Approximate values from a learned model for real and hypothetical materials (not first-principles results):

According to ML-r2SCAN with HSE06 band edges, a native scandium interstitial (Sc_{i}) in hexagonal GaN3Sc2 (P63/mmc, hexagonal) (at the allowed chemical potentials that minimize its formation energy) (remark: further charges may be stable) has a formation energy with Fermi level in mid gap of 4.98 eV.
At the ML-r2SCAN+U level, monoclinic F5FeO3Sn3 (Cm, monoclinic) shows a shear modulus of 31.4 GPa.
At the ML-HSE06 level, Ba3SbBr3 (I4132) shows a predicted band gap of 1.96 eV.
At the ML-r2SCAN with HSE06 band edges level, an oxygen atom occupying a phosphorus lattice site (O_{P}) in tetragonal ordered CdGe0.5Si0.5P2 (I-4, tetragonal) (at the allowed chemical potentials that minimize its formation energy) (remark: further charges may be stable) shows a formation energy with Fermi level in mid gap of 2.24 eV.